# Predictions of a model fitted to DFT for real and hypothetical materials (not calculations)

Calculations on Nb10Te8Mo5Se12S10 (space group R3m) with ML-DFT-PBEsol yield a bulk modulus of 43.2 GPa. With ML-DFT-r2SCAN, we obtain for Au3Ta (space group P4/nmm, tetragonal) a bulk modulus of 167 GPa. Calculations on BrC4O4N3H2 (space group P-1, triclinic) with ML-DFT-r2SCAN yield a bulk modulus of 11.5 GPa. With ML-r2SCAN+rVV10, we obtain for Cr4C3N (space group Pm-3m) a bulk modulus of 292 GPa. With ML-DFT-r2SCAN, we obtain for CoMoPtV (space group Pmmm, orthorhombic) a bulk modulus of 243 GPa. Calculations on AuLi3 (space group Fm-3m, cubic) with ML-DFT-r2SCAN yield a bulk modulus of 35.0 GPa. With ML-DFT-r2SCAN, we obtain for AuCaGaIn (space group C2/m, monoclinic) a bulk modulus of 68 GPa. With ML-DFT-r2SCAN, we obtain for BrClPdTe (space group P-1, triclinic) a bulk modulus of 17.8 GPa. With ML-DFT-r2SCAN, we obtain for Zr3HfRu8 (space group R3m) a bulk modulus of 231 GPa. With ML-DFT-r2SCAN, we obtain for SrYScO4 (space group P-62m) a bulk modulus of 137 GPa. Calculations on AlMg4Pt2Si (space group P-6m2, hexagonal) with ML-DFT-r2SCAN yield a bulk modulus of 105 GPa. With ML-DFT-r2SCAN, we obtain for NSi3Ta5 (space group P6_3/mcm, hexagonal) a bulk modulus of 244 GPa.